However they are worded, all statements below give machine-learned estimates of the named method's results, not calculations or measurements. Some random noise has been added.

The ML-HSE06 data give the binding energy (energy released when two neutral defects form a neutral pair) for an extra Li atom between lattice sites paired with substitutional Si on the O site at nearest-neighbour distance in bixbyite Y2O3 as about 2.6 eV.
System: SiC (P63mc) containing Zn at a site normally held by Si and La at a site normally held by Si as nearest neighbours (remark: all defects neutral); functional: ML-HSE06; defect-pair binding energy: about 0.5 eV.
The ML-HSE06 neutral-state binding energy for substitutional In on the Y site as a nearest neighbour of Pt at an interstitial site in bixbyite Y2O3 is 1.6 eV.
Entry for Bi on the O sublattice and a single As atom replacing Al on neighbouring sites in θ-Al2O3: ML-HSE06 binding energy (cost of moving the two defects far apart, all species neutral) = 4.5 eV.
As for the Ag-on-W substitution with the Cr_i defect as its nearest neighbour in WSe2 (P63/mmc), the pair binding energy (neutral charge states, negative if unbound) with ML-HSE06 comes out at 3.0 eV.
Modelling the 1NN complex of N occupying one O site with Pd on the Ge sublattice in rutile GeO2 (remark: all defects neutral) with ML-HSE06, one finds that the defect-defect binding energy is about 0.8 eV.
